Estimates, from a fitted model

Columns: ML-estimated band gap [eV]; ML-estimated Debye temperature [K]; ML-estimated mean atomic volume [Å³]; ML-estimated thermal conductivity [W/(cm K)]
InAsPbS4: 1.95, 191, 24.4, 0.0074
Sr2MnAs2: 1.00, 251, 27.4, 0.0214
Si0.1Ge0.9As: 0.95, 259, 22.9, 0.058
Ag2ZnGeS4 (Pna21): 2.56, 257, 21.4, 0.0071
Ge2Bi2Se5: 0.63, 193, 25.7, 0.0072
Se0.97S0.03 (P3221): 1.91, 149, 27.5, 0.0121
Eu2Ti3CuO10 (I4/mmm): 2.60, 499, 11.58, 0.0269
K1.9BaNa0.1V2CoO8: 1.98, 352, 14.92, 0.0153